| compound | theory | remark | result |
|---|---|---|---|
| interface of AlAs0.625Sb0.375 with Si0.09375Ge0.90625 (substrate: GaAs(110)) | ML-HSE06 with spin–orbit coupling | this method failed a lab check | valence band lineup (AlAs0.625Sb0.375 measured from Si0.09375Ge0.90625) -0.5 eV |
| interface of GaAs with In0.1875Al0.25Ga0.5625As0.4375P0.5625 (substrate: GaP(001)) | ML-HSE06 with spin–orbit coupling | this method failed a lab check | valence band lineup (GaAs measured from In0.1875Al0.25Ga0.5625As0.4375P0.5625) 0.4 eV |
| interface of In0.9375Al0.0625As with In0.0625Al0.4375Ga0.5As0.375Sb0.625 (substrate: InAs0.5625P0.4375(001)) | ML-HSE06 with spin–orbit coupling | this method failed a lab check | valence band lineup (In0.9375Al0.0625As measured from In0.0625Al0.4375Ga0.5As0.375Sb0.625) -0.3 eV |
| interface of GaAs with In0.6875Al0.3125P (substrate: GaP(001)) | ML-HSE06 with spin–orbit coupling | this method failed a lab check | valence band lineup (GaAs measured from In0.6875Al0.3125P) 0.6 eV |
| interface of In0.5Ga0.5As0.9375Sb0.0625 with Zn0.4375Mg0.5625S0.4375Se0.5625 (substrate: InP(110)) | ML-HSE06 with spin–orbit coupling | this method failed a lab check | valence band lineup (In0.5Ga0.5As0.9375Sb0.0625 measured from Zn0.4375Mg0.5625S0.4375Se0.5625) 1.6 eV |
| interface of Si0.84375Ge0.15625 with Si0.9375Sn0.0625 (substrate: Si0.25Ge0.75(110)) | ML-HSE06 with spin–orbit coupling | this method failed a lab check | valence band lineup (Si0.84375Ge0.15625 measured from Si0.9375Sn0.0625) 0.0 eV |
| interface of MgS with Al0.3125Ga0.6875As0.0625P0.9375 (substrate: In0.25Ga0.75As(001)) | ML-HSE06 with spin–orbit coupling | this method failed a lab check | valence band lineup (MgS measured from Al0.3125Ga0.6875As0.0625P0.9375) -2.1 eV |
| interface of In0.0625Ga0.9375P with AlAs (substrate: GaAs(110)) | ML-HSE06 with spin–orbit coupling | this method failed a lab check | valence band lineup (In0.0625Ga0.9375P measured from AlAs) 0.2 eV |
| interface of Ge0.875Sn0.125 with Si0.09375Ge0.78125Sn0.125 (substrate: Ge(001)) | ML-HSE06 with spin–orbit coupling | this method failed a lab check | valence band lineup (Ge0.875Sn0.125 measured from Si0.09375Ge0.78125Sn0.125) 0.1 eV |
| Cd0.0625Mg0.9375Se0.75Te0.25/Hg0.125Cd0.8125Mg0.0625S0.4375Se0.5625 on Zn0.375Cd0.625Se(001) | ML-HSE06 with spin–orbit coupling | this method failed a lab check | valence band lineup (Cd0.0625Mg0.9375Se0.75Te0.25 measured from Hg0.125Cd0.8125Mg0.0625S0.4375Se0.5625) 0.0 eV |
| interface of In0.125Al0.4375Ga0.4375P0.875Sb0.125 with Si0.75Ge0.25 (substrate: Ge(110)) | ML-HSE06 with spin–orbit coupling | this method failed a lab check | valence band lineup (In0.125Al0.4375Ga0.4375P0.875Sb0.125 measured from Si0.75Ge0.25) -0.4 eV |
| Al0.625Ga0.375N/In0.125Al0.1875Ga0.6875N on GaN(0001) | ML-HSE06 with spin–orbit coupling | this method failed a lab check | valence band lineup (Al0.625Ga0.375N measured from In0.125Al0.1875Ga0.6875N) -0.4 eV |
| interface of In0.4375Al0.5625Sb with Al0.8125Ga0.1875Sb (substrate: Al0.4375Ga0.5625Sb(001)) | ML-HSE06 with spin–orbit coupling | this method failed a lab check | valence band lineup (In0.4375Al0.5625Sb measured from Al0.8125Ga0.1875Sb) 0.2 eV |
| interface of In0.125Al0.875As with GaAs0.125Sb0.875 (substrate: InP(001)) | ML-HSE06 with spin–orbit coupling | this method failed a lab check | valence band lineup (In0.125Al0.875As measured from GaAs0.125Sb0.875) -1.1 eV |
| interface of In0.75Ga0.25As0.6875P0.3125 with Cd0.375Mg0.625S0.125Se0.875 (substrate: InP(001)) | ML-HSE06 with spin–orbit coupling | this method failed a lab check | valence band lineup (In0.75Ga0.25As0.6875P0.3125 measured from Cd0.375Mg0.625S0.125Se0.875) 1.3 eV |
| interface of Zn0.75Cd0.25Se0.6875Te0.3125 with Cd0.6875Mg0.3125S0.875Se0.125 (substrate: InP(110)) | ML-HSE06 with spin–orbit coupling | this method failed a lab check | valence band lineup (Zn0.75Cd0.25Se0.6875Te0.3125 measured from Cd0.6875Mg0.3125S0.875Se0.125) 1.1 eV |